Estimates, from a fitted model

For each compound: ML-estimated incompressibility [GPa]; ML-estimated linear coefficient of thermal expansion [10⁻⁶/K]; ML-estimated atomic volume [Å³]
B₄TeNi [I4/mmm, no. 139] 100, 10, 11.45
Y₇As₂BO₁₇ 140, 7.6, 12.98
Cr₂Cu₃S₆ 76, 10, 17.10
Kr₀.₉₈Eu₀.₀₂ 3.69, 50, 46.5
Ca₀.₉₁Mg₀.₉₈₇Fe₀.₀₁Co₀.₀₀₂C₂O₆.₀₉₁ 98, 13, 10.49
La₃AlO₆ 125, 9, 15.48
FeBrO 32.6, 16, 18.41
Ti5Si3Sb 136, 10, 16.03
ZrGe₁₂ 81, 12, 19.60
Fe0.42Mn0.58 120, 15, 12.19
PH7O6 22.6, 30, 8.98
FeCd₂ 74, 21, 18.23
HgSe₂ 46.7, 16, 25.3
Tl₈.₅₅Ag₀.₄₅TbTe₆ 28.5, 19, 31.6
Eu₂MgSb₂ 40.4, 15, 31.2
SrBi₃ClF₁₀ 59, 21, 15.44